A fitted model's guesses:

Within ML-r2SCAN+rVV10, BiScTe$_{3}$ in R3m is found to have a static ε$_{r}$ of 34.9.
Within ML-r2SCAN+rVV10, a platinum diselenide (0001)/iridium triantimonide (110) stack (remark: this method failed a lab check) is found to have a work of separation of 0.70 J m⁻².
O$_{7}$Si$_{2}$Te in P2/c was studied in ML-r2SCAN+U+rVV10, where its bulk modulus K equals 59 GPa.
Co(0001) on NaTaO3(010) (orthorhombic perovskite structure) was studied in ML-r2SCAN+rVV10 with HSE06 band edges, where its electron barrier height equals 0.40 eV.
a gold(110)/Sr$_{3}$GeO(010) stack was studied in ML-r2SCAN+rVV10 (remark: this method failed a lab check), where its work of separation equals 1.89 J m⁻².
Within ML-r2SCAN+rVV10, RbAg2Te2As5Se4S4 in R3c (remark: without LO-TO splitting) is found to have a top zone-centre optical mode of 336 cm-1.
Within ML-r²SCAN, a Ge$_{2}$SiSr$_{2}$(311) slab in Fmmm is found to have a vacuum work function of 3.30 eV.
the SiGe(110)/AuCu$_{3}$ interface was studied in ML-r2SCAN with HSE06 band edges (remark: this method failed a lab check), where its electron barrier height equals 0.73 eV.
Within ML-r2SCAN+rVV10, C$_{6}$H$_{12}$MnN$_{8}$O$_{4}$ in P2$_{1}$/c is found to have an effective mass (holes) of 14.4 m_e.
Ga on Cd's site in CdGaAsS in R3m was studied in ML-r2SCAN+rVV10 with HSE06 band edges (remark: further charges may be stable), where its (+/0) thermodynamic transition level above the valence band edge equals 1.41 eV.
Fm-3m ZrN(100) on Pa-3 RuS2(100) was studied in ML-r2SCAN+rVV10 with HSE06 band edges (remark: this method failed a lab check), where its electron barrier height equals 0.17 eV.
Within ML-r²SCAN, potassium thioarsenate (K$_{3}$AsS$_{4}$) in Pnma is found to have a κ$_{L}$ (avg., isotopically pure, 300 K, r2SCAN-BTE) of 0.46 W/(m·K).
Within ML-r²SCAN, K$_{4}$MnSn$_{4}$ in P4/mcc is found to have a ΔE$_{f}$ of -0.24 eV per atom.
Within ML-r2SCAN+rVV10, a titanium monoboride (101)/AlInP$_{2}$(100) [zincblende (110)] stack (remark: this method failed a lab check) is found to have a work of separation of 2.88 J m⁻².
diiridium phosphide (100) on top of tungsten trioxide (001) was studied in ML-r2SCAN+rVV10 with HSE06 band edges (remark: this method failed a lab check), where its electron barrier height equals -0.62 eV.
a bilayer of CaBi$_{2}$O$_{4}$ was studied in ML-r2SCAN+rVV10 (remark: this method failed a lab check), where its work of separation equals 0.364 J m⁻².
Neutral v$_{Bi}$ in ordered Sr$_{3}$BiAs$_{0.5}$P$_{0.5}$ in P2$_{1}$/c (Bi-rich limit) was studied in ML-r2SCAN+rVV10, where its E$_{f}$ equals 3.40 eV.
SrTi4O9 in Pmmn was studied in ML-r²SCAN, where its estimated E$_{g}$ equals 3.28 eV.
Within ML-r2SCAN+rVV10, an In$_{3}$Pd$_{3}$Rh$_{2}$(0001) slab in R3m is found to have a surface energy per unit area of 1.59 J m⁻².
Within ML-r2SCAN+rVV10, B$_{2}$Br$_{15}$CY$_{12}$ in R$\bar{3}$m is found to have an estimated E$_{g}$ of 0.00 eV.
Within ML-HSE06, amorphous Ti46Si43Y11 oxide (remark: a learned potential made the glass) is found to have an estimated electronic band gap taking tail states into account of 4.40 eV.
Within ML-r2SCAN with HSE06's shift, a-P$_{0.87}$Si$_{0.09}$Ti$_{0.04}$O$_{2.43}$ (remark: a learned potential made the glass; this method failed a lab check) is found to have an estimated E$_{g}$ (Tauc) of 4.92 eV.
a-Ge$_{0.22}$Te$_{0.08}$Se$_{0.7}$ was studied in ML-HSE06 (remark: a learned potential made the glass), where its estimated band gap excluding tail states equals 2.22 eV.
a strontium molybdate (001)/titanium monosilicide (110) stack was studied in ML-r2SCAN+rVV10 (remark: this method failed a lab check), where its work of separation equals 1.28 J m⁻².
Within ML-r²SCAN, the gallium nitride (10$\bar{1}$0)/lithium interface is found to have an interface energy of -0.12 J m⁻².
Within ML-r²SCAN, LaPdAuGa2 in P4/nmm is found to have a Drude plasma frequency of 4.52 eV.
Within ML-r2SCAN+U, SrMn(SeO3)2 in P21/c is found to have a bulk modulus K of 42.3 GPa.
a-As$_{0.13}$Sb$_{0.41}$S$_{0.46}$ was studied in an ML model of a learned potential, where its ρ$_{mass}$ equals 4.33 g/cm³.
Within ML-r²SCAN, proustite (silver thioarsenite) is found to have an optical dielectric constant of 7.61.
Within ML-r²SCAN, AgAl$_{2}$LiTe$_{4}$ in Pc is found to have a bulk modulus K of 38.6 GPa.
a cadmium diarsenide (100)/lanthanum rhodate (110) stack, fit 2 was studied in ML-r2SCAN+rVV10 (remark: this method failed a lab check), where its work of separation equals 1.61 J m⁻².
Within ML-r2SCAN with HSE06 band edges, S$_{Sb}$ in AgGeO$_{5}$Sb in C2/c (remark: further charges may be stable) is found to have a (+/0) thermodynamic transition level above the valence band edge of 0.96 eV.